README: all listed values are machine-learned estimates of what the stated method would give and should not be cited as calculations or measurements. Some random noise has been added.

Next is the Bi(0001)/tetragonal zirconia-type ZrO2(101) boundary decorated with 13.2 atoms of chlorine per square nanometre (remark: this method failed a lab check: a work of adhesion's change between two substrates), where estimated r²SCAN+rVV10 puts the relaxed separation energy per unit area at about 0.3 J/m^2.
Going by estimated r²SCAN, the relaxed adhesion energy (work per area to split the interface, minimized over which surface keeps the impurity) for Au(111) on La2O3(0001) with 12.8 atoms of chlorine per square nanometre between them (remark: not checked against measurements) should be 1.0 J/m^2.
The entry for Y2SiO5(-111) coated with Co(0001), with 1/4 ML of sulfur at the boundary (remark: this method failed a lab check: a work of adhesion's change between two substrates) records the estimated r²SCAN+rVV10 relaxed work of separation (impurity left on the energetically preferred surface) as 0.6 J/m^2.
With exchange and correlation described by estimated r²SCAN, the impurity-modified work of separation for β-gallia-type Al2O3(100) coated with RuAl(110), with aluminum at an areal density of 3.1 nm^-2 at the boundary (remark: not checked against measurements) is about 0.6 J/m^2.
The estimated r²SCAN+rVV10 value of the relaxed work of separation for Au(001)/NiGe(011) with magnesium at a dose of 6.5e14 cm^-2 between film and substrate (remark: this method has passed no lab check, and failed one on pairs that react) is 2.2 J/m^2.
